Learned estimates of DFT results for known or invented materials (not simulated directly):

At the ML-r2SCAN with HSE06 band edges level, a Nb6C5 contact to Ga2AsP (001) (remark: this method failed a lab check) shows an n-type Schottky barrier height of 0.9 eV.

At the ML-r2SCAN+rVV10 with HSE06 band edges level, N on Te's site in AgAl3As2Te2 (P-4m2) (in the growth that favours it most) (remark: further charges may be stable) shows a defect formation enthalpy with the Fermi energy at midgap of 2.3 eV.

According to ML-r2SCAN+rVV10 with HSE06 band edges, Pnma Ca2Si(001) on P212121 BaSiO3(001) has a VBO (Ca2Si − BaSiO3) of 5.2 eV.

At the ML-hybrid DFT (HSE06) level, GaCu4B7O16 (#158) shows an estimated E_gap of 4.0 eV.

According to ML-r2SCAN with HSE06's shift, amorphous Ga40As27Te33 (remark: a learned potential made the glass; this method failed a lab check) has an estimated band gap energy by the Tauc method of 0.9 eV.

According to ML-r2SCAN+rVV10, K3Bi5Mo2S10 (Pnnm) has a formation enthalpy of -0.8 eV/atom.

At the ML-HSE06 + spin-orbit coupling level, an InAs1−xPx (x = 0.375)/In0.5Al0.375Ga0.125P heterostructure, (110) orientation, at the in-plane lattice constant of Ge (remark: this method failed a lab check) shows a CBO (In0.5Al0.375Ga0.125P − InAs0.625P0.375) of 0.6 eV.

At the ML-DFT (r2SCAN) level, Sr2Ta2Ni2Sn6Pd5(10-1) surface (#1) shows a specific surface energy of 1.1 J m⁻².

According to ML-DFT (r2SCAN), BaPt3AuGa(10-10) surface (#187) has a specific surface energy of 1.2 J m⁻².

At the ML-DFT (r2SCAN) level, Ni3Ir2Pt (#2) shows an estimated E_gap of 0.0 eV.

At the ML-r2SCAN+rVV10 with HSE06 band edges level, Ccce AuSn4(001) on R-3m RbTmO2(0001), fit 3 (remark: this method failed a lab check; 4f levels left out) shows an n-type Schottky barrier height of 4.4 eV.

According to ML-DFT (r2SCAN), K2CrF8 (#25) has a rigidity modulus of 8 GPa.